Surrogate-model predictions

{"compound": "CsCl-type YbIn (100)/tetragonal BaZrN2 (001) junction", "method": "ML-estimated r2SCAN+rVV10", "remark": "this method failed a lab check: work of separation", "ideal work of separation [J/m^2]": 1.07}